Learned estimates of DFT results for real and hypothetical materials:

| compound | functional | remark | work of separation [J/m²] |
|---|---|---|---|
| P63/mcm Ta5N6(10-12) on Cmc21 Mg2PN3(100) | ML-r2SCAN+rVV10 | this method failed a lab check | 2.09 |
| α2-Ti3Al(0001)/monoclinic ScAl3N4(010) [wurtzite (11-20)] junction | ML-r2SCAN+rVV10 | this method failed a lab check | 2.79 |
| cubic Yb(111)/TiSi2(010) [Fddd] junction, coincidence cell 3 | ML-r2SCAN+rVV10 | this method failed a lab check | 2.37 |
| orthorhombic Pb2OClF(111)/trigonal CaMg2N2(0001) junction | ML-r2SCAN+rVV10 | this method failed a lab check | 0.79 |
| tetragonal InGaSb2(112) [zincblende (110)]/O(10-10) [P3121] junction | ML-r2SCAN+rVV10 | this method failed a lab check | 0.91 |
| trigonal Pr2O2S(01-11)/rhombohedral Sb2Te2Se(0001) junction | ML-r2SCAN+rVV10 | this method failed a lab check | 0.34 |
| P6/mmm La10Si8O3(10-10) on I-42d CuGaS2(101) | ML-r2SCAN+rVV10 | this method failed a lab check | 1.68 |
| bcc Nb(110)/L12 CuAu3(111) junction | ML-r2SCAN+rVV10 | this method failed a lab check | 3.75 |
| P63/mmc Mg(0001) on Pa-3 RuS2(100) | ML-r2SCAN+rVV10 | this method failed a lab check | 1.64 |
| cubic FeCo(110)/α-Ga(111) junction | ML-r2SCAN+rVV10 | this method failed a lab check | 3.02 |
| P-6m2 TaN(10-10) on P42/mnm SnO2(101), fit 2 | ML-r2SCAN+rVV10 | this method failed a lab check | 2.24 |
| Pm-3m RbAu(110) on Cmc21 BaZnF4(010) | ML-r2SCAN+rVV10 | this method failed a lab check | 0.51 |
| monoclinic TaSb2(10-1)/monoclinic As2Se3(010) junction | ML-r2SCAN+rVV10 | this method failed a lab check | 0.30 |
| tetragonal CuAl2(101)/cubic PbSe(110) junction | ML-r2SCAN+rVV10 | this method failed a lab check | 0.94 |
| orthorhombic PtSi(101)/chalcopyrite CuAlTe2(110) junction | ML-r2SCAN+rVV10 | this method failed a lab check | 1.23 |
| cubic BaNbO3(100)/cubic BaMoO3(100) junction, coincidence cell 3 | ML-r2SCAN+rVV10 | this method failed a lab check | 3.29 |
| benitoite-type BaTiSi3O9(11-20)/cubic SrS(100) junction | ML-r2SCAN+rVV10 | this method failed a lab check | 0.74 |
| Cmc21 Sr2Nb2O7(010) on R-3m KErTe2(0001) | ML-r2SCAN+rVV10 | this method failed a lab check | 0.46 |
| P-3m1 ZrS2(0001) on P21/c Pb2O3(100) | ML-r2SCAN+rVV10 | this method failed a lab check | 0.31 |
| hexagonal MgB2(10-10)/wurtz-kesterite Ag2ZnSiS4(010) junction | ML-r2SCAN+rVV10 | this method failed a lab check | 1.35 |
| Fm-3m Na2S(111) on I4/mmm Sr3Ti2O7(001) | ML-r2SCAN+rVV10 | this method failed a lab check | 0.59 |
| monoclinic Gd3BiO3(100)/orthorhombic NiGe(001) junction | ML-r2SCAN+rVV10 | this method failed a lab check | 1.58 |
| cubic HfN(100)/fcc Pd(100) junction | ML-r2SCAN+rVV10 | this method failed a lab check | 3.84 |
| P42/ncm AuI(001) on Pbcn MgNb2O6(010) | ML-r2SCAN+rVV10 | this method failed a lab check | 0.26 |
| B2 PrMg(100)/tetragonal NbAs(001) junction | ML-r2SCAN+rVV10 | this method failed a lab check | 3.03 |
| cubic TaC(100)/rhombohedral CsGeI3(11-20) junction | ML-r2SCAN+rVV10 | this method failed a lab check | 0.45 |
| tetragonal V3B2(100)/cubic MgAl2O4(110) junction | ML-r2SCAN+rVV10 | this method failed a lab check | 2.36 |
| cubic Lu2Ti2O7(100)/orthorhombic BaTiO3(100) junction, coincidence cell 3 | ML-r2SCAN+rVV10 | this method failed a lab check | 1.76 |
| rhombohedral RbHoO2(0001)/cubic CoSi(111) junction | ML-r2SCAN+rVV10 | this method failed a lab check | 0.51 |
| Fm-3m Ca(111) on P63/mmc Hf2S(10-10), fit 2 | ML-r2SCAN+rVV10 | this method failed a lab check | 1.71 |
| F-43m ZrCoBi(110) on Pnma LaYO3(110) | ML-r2SCAN+rVV10 | this method failed a lab check | 1.75 |
| cubic LaSe(100)/tetragonal Ba4As2O(001) junction | ML-r2SCAN+rVV10 | this method failed a lab check | 0.67 |